A fitted model's guesses for real and hypothetical materials:

[ML-HSE06 with spin–orbit coupling] GaP0.375Sb0.625/Al0.625Ga0.375As on GaAs(001) (remark: this method failed a lab check): electron barrier from the first layer into the second = 0.01 eV
[ML-HSE06 with spin–orbit coupling] Al0.75In0.25As/In0.25Al0.75P0.5Sb0.5 heterojunction on InP(110) (remark: this method failed a lab check): electron barrier from the first layer into the second = 0.04 eV
[ML-HSE06 with spin–orbit coupling] Ga0.8125In0.1875Sb/In0.9375Al0.0625As0.4375P0.5625 heterojunction on InP(001) (remark: this method failed a lab check): electron barrier from the first layer into the second = -0.54 eV
[ML-HSE06 with spin–orbit coupling] GaP0.0625As0.9375/Si heterojunction on Ge(110) (remark: this method failed a lab check): electron barrier from the first layer into the second = -0.42 eV
[ML-HSE06 with spin–orbit coupling] AlP0.4375As0.5625/Al0.625In0.375P heterojunction on GaSb(110) (remark: this method failed a lab check): electron barrier from the first layer into the second = 0.04 eV
[ML-HSE06 with spin–orbit coupling] CdSe0.125S0.875/AlP0.125As0.875 heterojunction on InP(001) (remark: this method failed a lab check): electron barrier from the first layer into the second = 0.68 eV
[ML-HSE06 with spin–orbit coupling] InP/MgS0.3125Se0.5625Te0.125 on In0.0625Ga0.9375As(001) (remark: this method failed a lab check): electron barrier from the first layer into the second = 0.66 eV
[ML-HSE06 with spin–orbit coupling] In0.1875Al0.125Ga0.6875As/In0.25Ga0.75P on InP(001) (remark: this method failed a lab check): electron barrier from the first layer into the second = 0.30 eV
[ML-HSE06 with spin–orbit coupling] AlP0.875As0.125/Mg0.9375Hg0.0625S heterojunction on GaAs(001) (remark: this method failed a lab check): electron barrier from the first layer into the second = 0.28 eV
[ML-HSE06 with spin–orbit coupling] Zn0.6875Cd0.3125Se/Zn0.8125Cd0.1875Se on Zn0.0625Cd0.9375S(001) (remark: this method failed a lab check): electron barrier from the first layer into the second = 0.11 eV
[ML-HSE06 with spin–orbit coupling] InAs/In0.25Al0.75As0.6875Sb0.3125 heterojunction on GaAs(001) (remark: this method failed a lab check): electron barrier from the first layer into the second = 0.80 eV
[ML-HSE06 with spin–orbit coupling] AlAs/Ga0.4375Al0.5625As heterojunction on AlAs(001) (remark: this method failed a lab check): electron barrier from the first layer into the second = 0.24 eV
[ML-HSE06 with spin–orbit coupling] Si0.8125Ge0.1875/Ge0.9375Sn0.0625 on Si0.75Ge0.25(001) (remark: this method failed a lab check): electron barrier from the first layer into the second = 0.34 eV
[ML-HSE06 with spin–orbit coupling] In0.125Al0.6875Ga0.1875As/InP heterojunction on GaAs(001) (remark: this method failed a lab check): electron barrier from the first layer into the second = -0.44 eV
[ML-HSE06 with spin–orbit coupling] Si/AlAs0.25Sb0.75 on GaAs(001) (remark: this method failed a lab check): electron barrier from the first layer into the second = 0.43 eV
[ML-HSE06 with spin–orbit coupling] Al0.125In0.875Sb/Al0.1875In0.8125Sb heterojunction on In0.625Ga0.375Sb(001) (remark: this method failed a lab check): electron barrier from the first layer into the second = 0.07 eV
[ML-HSE06 with spin–orbit coupling] Al0.0625Ga0.9375As0.5Sb0.5/InP on GaAs(110) (remark: this method failed a lab check): electron barrier from the first layer into the second = -0.19 eV
[ML-HSE06 with spin–orbit coupling] Ga0.8125In0.1875As/InSb0.5As0.5 heterojunction on GaSb(001) (remark: this method failed a lab check): electron barrier from the first layer into the second = 0.19 eV
[ML-HSE06 with spin–orbit coupling] In0.125Al0.875N/Al0.8125Ga0.1875N on Al0.6875Ga0.3125N(0001) (remark: this method failed a lab check): electron barrier from the first layer into the second = 0.49 eV
[ML-HSE06 with spin–orbit coupling] Si0.59375Ge0.3125Sn0.09375/Ge0.875Si0.125 heterojunction on Si(001) (remark: this method failed a lab check): electron barrier from the first layer into the second = 0.25 eV
[ML-HSE06 with spin–orbit coupling] Ge/Ga0.375Al0.625As heterojunction on GaAs(001) (remark: this method failed a lab check): electron barrier from the first layer into the second = 0.21 eV
[ML-HSE06 with spin–orbit coupling] Ga0.5Al0.5P/InP heterojunction on InP(110) (remark: this method failed a lab check): electron barrier from the first layer into the second = -0.05 eV
[ML-HSE06 with spin–orbit coupling] Ga0.25In0.75As/InAs0.125P0.5Sb0.375 heterojunction on GaSb(110) (remark: this method failed a lab check): electron barrier from the first layer into the second = 0.48 eV
[ML-HSE06 with spin–orbit coupling] Zn0.5Hg0.5S/AlSb heterojunction on GaSb(001) (remark: this method failed a lab check): electron barrier from the first layer into the second = 1.46 eV